Estimates, from a fitted model

# ML-estimated band-gap energy [electronvolts]; ML-estimated dielectric constant
H2GeO3 [Cmc2_1] 5.53, 6.7
AgC0.04PbNO0.96 1.56, 19.7
Ga5P3Se3 2.02, 11.4
CaZrO0.2S2.8 2.23, 39.5
Pr2N0.9O0.1Cl3 3.82, 12.6
Ga(PO3)3 7.30, 4.97
BaCdTe2 1.80, 14.8
Cd5As3IO9 2.89, 11.6
LaMgAsO 1.87, 20.4
ZnBi2S4 1.37, 39.2
Ba2MoO5 3.48, 16.6
CdSnAg2S2Se2 1.45, 10.2
Au2O2(SiN2) 2.21, 7.2
GaP0.7Sb0.3 1.71, 12.8
B3CaO 1.92, 12.9
Ga3As1.6P1.4 1.98, 12.1
Ca2Ba2As2O 1.26, 25.8
RbAsPtO5 2.27, 7.9
BaTi2Ga2O8 3.96, 17.9
NiI1.84H0.16 1.87, 6.8
K4Bi2O5 2.86, 10.3
HgInPS 1.06, 15.7
KSmFeAgO4 1.96, 18.0
Hg0.08Zn0.92PS3 [C2/m] 3.21, 14.1